The numbers that follow are not calculations or measurements: all are machine-learned estimates of what the specified method would give. Some random noise has been added.

Property: interface segregation energy (referenced to the dopant inside the semiconductor, negative if the best interface site attracts it); system: an interstitial S atom at the interface that SiGe (110) forms with HfSi (remark: an idealized interface); ML-r²SCAN value: -3.1 eV.
For the interstitial binding energy (relative to the existing neutral cluster and a distant neutral interstitial, positive if bound) of a vacant site bordered by four C in substitutional positions in diamond-cubic Ge (Fd-3m) after capturing an interstitial Pt atom, ML-HSE yields about 2.1 eV.
The binding energy (positive if they attract) (between neutral defects) for substitutional hydrogen on the oxygen site complexed with substitutional carbon on the oxygen site in α-tin monoxide, according to ML-HSE, is about 1.00 eV.
ML-HSE puts the binding energy (positive if they attract) (between neutral defects) for interstitial Fe next to interstitial Pt in diamond-cubic Ge (Fd-3m) at 0.9 eV.
With the ML-r²SCAN functional, the interface segregation energy (referenced to the dopant inside the semiconductor, negative if the best interface site attracts it) for a single H interstitial at the buried interface of YIr-covered Si (001) (remark: an idealized interface) works out to -1.88 eV.
Evaluating the segregation energy (minimum dopant energy over interface sites minus its energy within the semiconductor) for one Ag atom in an interstitial position at the amorphous Zr0.9Al0.1O1.95/Si (001) interface (remark: an idealized interface; a learned potential made the glass) with ML-r²SCAN gives -0.80 eV.
The ML-HSE prediction for the binding energy (positive = bound) for neutral pair from neutral constituents of an interstitial Mo atom adjacent to an interstitial C atom in diamond cubic silicon is 1.44 eV.
Next is the dopant-decorated vacancy InZn2V in germanium, where ML-HSE puts the total complex binding energy (summed formation energies of the neutral constituents minus that of the neutral cluster) at 3.1 eV.
Using ML-HSE, we find that the pair binding energy for neutral pair from neutral constituents (positive means attraction) for Ba on Si's site next to Bi on N's site in beta-Si3N4 (P63/m) is 3.1 eV.
We report the ML-r²SCAN interface segregation energy (referenced to the dopant inside the semiconductor, negative if the best interface site attracts it) for the In_Si substitutional defect at the Si (001) face beneath a layer of Ca5Ge3 (relaxed from COD 1525750) (remark: an idealized interface) as -1.7 eV.
ML-r2SCAN+rVV10 predicts the interfacial work of separation for Al (111) bonded to HfC (110) with 3.3e14 S atoms per square centimetre in between (remark: this method has passed no lab check, and failed one on pairs that react) to be about 2.7 J m-2.
